ML estimates (not first-principles results)

AlN(000-1) covered by ScPd3 / ML-r2SCAN with HSE06 band edges (remark: this method failed a lab check) / n-type Schottky barrier height: 2.0 eV
palladium dibromide (space group R-3m, rhombohedral) / ML-r2SCAN+rVV10 / hole eff. mass: 2.2 m₀
F2PSbSr4 (space group P21/c, monoclinic) / ML-hybrid DFT (HSE06) / predicted E_g: 1.9 eV
BeGe2Hg4Te10Tl2 (space group C2, monoclinic) / ML-r2SCAN and r2SCAN+rVV10 / low-frequency dielectric constant: 25